Surrogate-model predictions

Compound, Space group, Case, Theory, Remark, Result
3C-SiC, F-43m, Ga_Si-Ni_i complex, surrogate HSE06, shallow levels aren't counted, ε(0/-1) − E_V 1.58 eV
monoclinic ZrO2, P21/c, Be at a site normally held by Zr adjacent to substitutional Mg on the Zr site, estimated HSE06, -, energy gain upon Be_Zr(-2) + Mg_Zr(-2) → Be_Zr–Mg_Zr(-4) -0.42 eV
monoclinic HfO2, -, Be on Hf's site next to interstitial O, estimated HSE06, shallow levels aren't counted, thermodynamic -1/-2 level above the valence band 1.97 eV
wurtzite GaN, -, Zr_Ga substitutional defect directly beside Fe occupying one Ga site, surrogate HSE06, -, association energy for Fe_Ga(-1) + Zr_Ga(+1) → Fe_Ga–Zr_Ga(0) 0.71 eV
θ-Al2O3, C2/m, N on O's site next to interstitial Li, surrogate HSE06, -, binding energy at E_F = the valence band's top -1.52 eV
silicon, -, complex of substitutional Ge on the Si sublattice and Pt on the Si site, ML-HSE06, -, binding energy for Ge_Si(0) + Pt_Si(-1) → Ge_Si–Pt_Si(-1) 0.01 eV
BN, F-43m, Ca substituting for B next to In in place of one B atom, ML-predicted HSE06, -, binding energy (positive if they attract) (Fermi level at the valence band's top) 0.59 eV
cubic GaSb, -, single Si atom replacing Ga immediately neighbouring a single Sc atom replacing Ga, ML-estimated HSE06, -, pair binding energy (Sc_Ga(0) + Si_Ga(+1) → Sc_Ga–Si_Ga(+1)) 0.04 eV